All results below come from a machine-learned surrogate that estimates what the named method would give; none is a calculation or measurement. Some random noise has been added.

As for Cu(111) in contact with SrO-ended cubic perovskite-type SrTiO3(001) across an interface containing 9.2 Mg atoms per square nanometre (remark: not checked against measurements), the work of separation with ML-predicted r2SCAN comes out at 0.94 J/m².
The ML-predicted r2SCAN result for the relaxed adhesion energy (work per area to split the interface, minimized over which surface keeps the impurity) of an overlayer of Bi(0001) on YVO4(100) (zircon structure) with F at an areal density of 12.0 nm^-2 at the buried interface (remark: not checked against measurements) is 0.7 J/m².
The relaxed work of separation (impurity left on the energetically preferred surface) for RuAl(110)/Re-ended ReB2(0001) (rhenium diboride structure) with 11.8 atoms/nm² of C between film and substrate (remark: this method has passed no lab check, and failed one on pairs that react), according to ML-predicted r2SCAN+rVV10, is about 4.21 J/m2.
If you need the relaxed work of separation for the Pb(001)/Ta-ended TaB2(0001) (aluminium diboride structure) stack with 1/2 ML of Cr between the layers (remark: not checked against measurements), ML-predicted r2SCAN gives 2.19 J/m2.
The ML-predicted r2SCAN value of the work of separation (relaxed separated slabs minus the joined interface, per unit area, with the impurity on its preferred side) for an overlayer of Al3Sc(111) on α-cristobalite-type SiO2(001) with 8.3 atoms/nm² of N at the buried interface (remark: not checked against measurements) is 2.2 J/m2.
Evaluating the interfacial work of separation for Cr(110) in contact with orthorhombic perovskite-type YAlO3(001) across an interface containing H impurities at 9.0e14 cm⁻² (remark: this method failed a lab check: a work of adhesion's change between two substrates) with ML-predicted r2SCAN+rVV10 gives 1.37 J/m².
The table lists the ML-predicted r2SCAN+rVV10 relaxed work of separation (impurity left on the energetically preferred surface) for the Cr(110)-on-rutile-type GeO2(110) interface carrying Cl impurities at 7.0e14 cm⁻² (remark: this method failed a lab check: a work of adhesion's change between two substrates) as 0.3 J/m2.
Applied to TiN(001) in contact with rutile-type TiO2(100) across an interface containing 1.4e15 atoms/cm² of Si (remark: this method failed a lab check: a work of adhesion's change between two substrates), ML-predicted r2SCAN+rVV10 gives the relaxed work of separation (impurity left on the energetically preferred surface) as 0.9 J/m2.
At the ML-predicted r2SCAN level, the separation energy per unit area (after relaxation, impurity kept on the side that minimizes the energy) for the NiAl(110)-on-bixbyite-type Sc2O3(110) interface carrying S at a dose of 2.9e14 cm^-2 (remark: not checked against measurements) is 0.5 J/m².
We consider an interface holding F at an areal density of 8.5 nm^-2 between Sb(0001) and Ta-ended Ta2N(10-11) (ε-Fe2N structure) (remark: this method has passed no lab check, and failed one on pairs that react), for which the ML-predicted r2SCAN+rVV10 work of separation (relaxed, with the impurity staying on whichever surface gives the lower energy) is about 0.5 J/m2.
In the ML-predicted r2SCAN+rVV10 description of the Cr(110)/TiO2(100) (rutile structure) interface after the addition of 1.1e15 atoms/cm² of S (remark: this method failed a lab check: a work of adhesion's change between two substrates), the relaxed interfacial work of separation is about 0.3 J/m2.
Note that the ML-predicted r2SCAN relaxed separation work for the interface between Pt3Sn(111) and S-ended Ti2SC(0001) (211 MAX structure) containing 2/3 ML of O (remark: not checked against measurements) is 0.2 J/m².
In this work, the work of separation (relaxed, with the impurity staying on whichever surface gives the lower energy) for rutile-type SnO2(110) coated with Rh(001), with 0.62 ML of Mg at the boundary (remark: not checked against measurements) at the ML-predicted r2SCAN level is about 2.0 J/m².
Density functional theory with ML-predicted r2SCAN puts the separation energy per unit area (after relaxation, impurity kept on the side that minimizes the energy) for rhombohedral trifluoride-type AlF3(10-10) coated with Ta(110), with 5.8e14 atoms/cm² of S at the boundary (remark: not checked against measurements) at about 0.0 J/m².
Method: ML-predicted r2SCAN+rVV10; property: separation energy per unit area (after relaxation, impurity kept on the side that minimizes the energy); structure: rock salt-type VC(001) covered first with 3/4 ML of C and then with NiAl(110) (remark: this method has passed no lab check, and failed one on pairs that react); value: 1.39 J/m2.
